Estimates for ideal, clean interfaces

{"compound": "Ibam Ba2ZnBi2(110)/P6_3/m silicon nitride (11-20) junction", "method": "ML-estimated r²SCAN+rVV10", "work of separation [J/m²]": 1.82}
{"compound": "Immm Rb2PtS2(001)/R3m germanium telluride (11-20) junction", "method": "ML-estimated r²SCAN+rVV10", "work of separation [J/m²]": 0.37}
{"compound": "lithiophosphate-type lithium phosphate (110) covered by beryllium(0001)", "method": "ML-estimated r²SCAN+rVV10", "remark": "this method failed a lab check: a work of adhesion's change between two substrates", "work of separation [J/m²]": 0.54}
{"compound": "Cccm SrGa2Te4(010)/P3_221 CaIr2P2(0001) junction", "method": "ML-estimated r²SCAN+rVV10", "work of separation [J/m²]": 1.11}
{"compound": "Pnma calcium zirconate (010)/P4/nmm bismuth oxyiodide (001) junction", "method": "ML-estimated r²SCAN+rVV10", "work of separation [J/m²]": 0.49}
{"compound": "P6/mmm hafnium diboride (0001)/P-3m1 Ge2As2Te5(0001) junction", "method": "ML-estimated r²SCAN+rVV10", "remark": "this method failed a lab check: work of separation", "work of separation [J/m²]": 2.29}
{"compound": "P63/mmc Zr2InN(0001) on R-3m Ge4As2Te7(0001)", "method": "ML-estimated r²SCAN+rVV10", "remark": "this method failed a lab check: work of separation", "work of separation [J/m²]": 2.13}
{"compound": "I4/mcm pentavanadium trisilicide (100)/P6_3/mmc technetium(0001) junction", "method": "ML-estimated r²SCAN+rVV10", "work of separation [J/m²]": 5.16}
{"compound": "N-ended ε-Fe2N-type ditantalum nitride (0001) covered by lead(001)", "method": "ML-estimated r²SCAN+rVV10", "remark": "this method has passed no lab check, and failed one on pairs that react", "work of separation [J/m²]": 0.8}
{"compound": "Fm-3m scandium monoselenide (100)/P4mm lead titanate (210) junction", "method": "ML-estimated r²SCAN+rVV10", "remark": "this method failed a lab check: work of separation", "work of separation [J/m²]": 1.77}
{"compound": "P-3m1 Co2AlSi2(01-11)/P2_1/c lanthanum tantalate (001) junction", "method": "ML-estimated r²SCAN+rVV10", "remark": "this method failed a lab check: work of separation", "work of separation [J/m²]": 0.89}
{"compound": "Cmcm barium zinc oxysulfide (010)/R-3m copper aluminum oxide (01-12) junction", "method": "ML-estimated r²SCAN+rVV10", "work of separation [J/m²]": 0.98}
{"compound": "Pm-3m PrCd(100)/I4/mcm Cr5B3(112) junction", "method": "ML-estimated r²SCAN+rVV10", "work of separation [J/m²]": 3.59}
{"compound": "R-3m Ba2NF(10-14)/Pnma strontium hafnate (101) junction", "method": "ML-estimated r²SCAN+rVV10", "work of separation [J/m²]": 2.55}
{"compound": "Pm-3m praseodymium hexaboride (111)/Pnma TlAgTe(101) junction", "method": "ML-estimated r²SCAN+rVV10", "remark": "this method failed a lab check: work of separation", "work of separation [J/m²]": 0.66}
{"compound": "Fm-3m silver(111)/P6_3/mmc titanium silicon carbide (0001) junction", "method": "ML-estimated r²SCAN+rVV10", "work of separation [J/m²]": 3.32}
{"compound": "Fm-3m TaN(100) on R-3m Ti8C5(01-12)", "method": "ML-estimated r²SCAN+rVV10", "work of separation [J/m²]": 4.53}
{"compound": "P-6m2 molybdenum phosphide (0001)/P-3m1 titanium ditelluride (0001) junction", "method": "ML-estimated r²SCAN+rVV10", "work of separation [J/m²]": 2.31}
{"compound": "Pm-3m LuMg(110)/P6_3/mmc rhenium(0001) junction", "method": "ML-estimated r²SCAN+rVV10", "work of separation [J/m²]": 3.66}
{"compound": "Pm-3m PrHg(110)/R-3m bismuth telluride (0001) junction", "method": "ML-estimated r²SCAN+rVV10", "remark": "this method failed a lab check: work of separation", "work of separation [J/m²]": 1.23}
{"compound": "Pm-3m trinickel silicide (110)/P-4m2 InGaP2(112) [zincblende (110)] junction", "method": "ML-estimated r²SCAN+rVV10", "remark": "this method failed a lab check: work of separation", "work of separation [J/m²]": 2.94}
{"compound": "Pnnm platinum digermanide (110)/I4_1md niobium arsenide (101) junction", "method": "ML-estimated r²SCAN+rVV10", "work of separation [J/m²]": 2.02}
{"compound": "P6_3/mmc AuSn(10-10)/P312 SrGeTeO6(11-20) junction", "method": "ML-estimated r²SCAN+rVV10", "remark": "this method failed a lab check: work of separation", "work of separation [J/m²]": 1.55}
{"compound": "R-3m Ca2PI(0001)/Fd-3m silicon(111) junction", "method": "ML-estimated r²SCAN+rVV10", "work of separation [J/m²]": 0.63}